Estimates from a network trained on simulations for real and hypothetical materials:

When In3AsTe3 [No. 8] (at T = 300 K) is calculated with ML-r2SCAN+rVV10, the lattice thermal diffusivity is 2.03 mm²/s.
When VFe2Be3O9 [No. 47] is calculated with ML-r2SCAN+U, the reflectance (550 nm) is 21.6 %.
We ran ML-r2SCAN+rVV10 on the (101) face of PdAsF7 [No. 2] and found that its predicted gap at face is 1.62 eV.
We ran ML-r2SCAN shifted to the HSE06 gap on YNaOS [Pcca] and found that its refractive index at long wavelengths is 2.01.
When Ta2Ni4O9 [No. 165] is calculated with ML-r2SCAN+U, the isochoric specific heat at 298 K is 0.387 J/(g K).
We ran ML-r2SCAN shifted to the HSE06 gap on Tb2CaGe4O12 [No. 67] (remark: 4f levels left out) and found that its predicted onset above band gap is 0.205 eV.
When LaCu2Al2 [I4/mmm] is calculated with ML-DFT-r2SCAN, the states at Fermi level is 0.585 per eV per atom.
When FeGaSc2O6 [No. 1] is calculated with ML-r2SCAN shifted to the HSE06 gap, the onset of direct absorption at 10 per μm is 4.21 eV.